Estimated by a model fitted to DFT

Hf0.5Zr0.5O2 in hafnia's polar orthorhombic form, with Hf and Zr in alternate (001) planes, C on O's site next to S on O's site by ML-predicted HSE06 => equilibrium binding energy at mid-gap 1.33 eV
alpha-GaN, complex of a Zr atom occupying a Ga site and a H interstitial by estimated HSE06 => binding energy associated with Zr_Ga(+1) + H_i(+1) → Zr_Ga–H_i(+2) -0.24 eV
beta-Si3N4 in P63/m, substitutional In on the Si sublattice next to La substituting for Si by ML-estimated HSE06 => binding energy of the complex formed via In_Si(-1) + La_Si(0) → In_Si–La_Si(-1) 0.18 eV
α-quartz SiO2 in P3221, As on O's site next to Sn on Si's site by ML-predicted HSE06 => binding energy (positive if they attract) (As_O(+2) + Sn_Si(0) → As_O–Sn_Si(+2)) 1.83 eV
monoclinic HfO2, O at an interstitial site and the Ba_Hf substitutional defect side by side by ML-predicted HSE06 => equilibrium binding energy at the conduction band's bottom 0.04 eV
baddeleyite (ZrO₂), vanadium interstitial defect neighboring a Sr-for-Zr substitution by ML-predicted HSE => complex binding energy (positive = bound) for (Sr_Zr-vanadiumᵢ)³⁺ formed from Sr_Zr⁰ + vanadiumᵢ³⁺ 0.39 eV
diamond cubic Si in Fd-3m, Se occupying one Si site and an extra Mn atom between lattice sites side by side by surrogate HSE06 => energy gain upon Se_Si(+1) + Mn_i(+1) → Se_Si–Mn_i(+2) 0.42 eV
α-Al2O3, F_i defect and a single N atom replacing O on neighbouring sites by ML-estimated HSE06 => binding energy (positive if they attract) (N_O(+3) + F_i(0) → N_O–F_i(+3)) 2.4 eV
litharge-type SnO, complex of Li in place of one Sn atom and P replacing an O atom by ML-predicted HSE06 => E_B (neutral) 0.8 eV
zinc-blende ZnSe, substitutional N on the Se sublattice beside Mg replacing a Zn atom by ML-HSE06 => binding energy (positive if they attract) (Mg_Zn(0) + N_Se(-1) → Mg_Zn–N_Se(-1)) 0.4 eV
4H-SiC, Al_Si-Co_i complex by estimated HSE06 => binding energy (positive if they attract) (Al_Si(-1) + Co_i(0) → Al_Si–Co_i(-1)) 0.3 eV
zinc-blende BAs, complex of Sn replacing a B atom and Sn in place of one B atom by ML-estimated HSE06 => neutral binding energy -0.71 eV
crystalline InGaZnO4, with Ga and Zn ordered in rows, complex of calcium in place of one zinc atom and phosphorus on the oxygen site by ML-estimated HSE06 => binding energy associated with Ca_Zn(0) + P_O(+5) → Ca_Zn–P_O(+5) 0.11 eV
wurtzite BeO, nearest-neighbor pair of interstitial hydrogen and substitutional sulfur on the oxygen sublattice by ML-HSE06 => binding energy with pair and constituents neutral 0.27 eV
wurtzite ZnO, one As atom in place of a host O atom and substitutional Be on the Zn site on neighbouring sites by ML-predicted HSE06 => fixed-charge binding energy for As_O(+3) + Be_Zn(+1) → As_O–Be_Zn(+4) 1.55 eV
hexagonal La2O3, Ta_La-Ta_La complex by estimated HSE06 => reaction energy gain for Ta_La(+1) + Ta_La(+1) → Ta_La–Ta_La(+2) 0.62 eV
h-BN in P63/mmc, Cu_B-Na_i pair by surrogate HSE06 => association energy for Cu_B(0) + Na_i(+1) → Cu_B–Na_i(+1) 1.07 eV
hafnon, HfSiO4, Zr on Si's site next to interstitial F by estimated HSE06 => fixed-charge binding energy (q = -2) 0.42 eV
wurtzite AlN in P63mc, B_Al-Cr_i complex by surrogate HSE06 => binding energy (attraction positive) for B_Al(0) + Cr_i(-1) → B_Al–Cr_i(-1) 1.32 eV
zinc-blende InP, nearest-neighbour configuration of an interstitial Li atom and substitutional As on the In site by surrogate HSE06 => binding energy, neutral complex from neutral partners 0.38 eV
zinc-blende ZnTe, O_Te-K_i complex by estimated HSE06 => binding energy (positive if they attract) (between neutral defects) 0.24 eV
sinoite (Si2N2O), nearest-neighbour configuration of Na at an interstitial site and one Ti atom in place of a host Si atom by ML-estimated HSE06 => charge-conserving binding energy for Ti_Si(-1) + Na_i(0) → Ti_Si–Na_i(-1) 1.95 eV
zinc-blende GaAs in F-43m, Te_As substitutional defect directly beside Cr at an interstitial site by estimated HSE06 => pair binding energy (Te_As(+1) + Cr_i(0) → Te_As–Cr_i(+1)) 0.17 eV
monoclinic Ga2O3, Li on Ga's site next to interstitial Ga by ML-predicted HSE06 => binding energy of the +3 complex 2.19 eV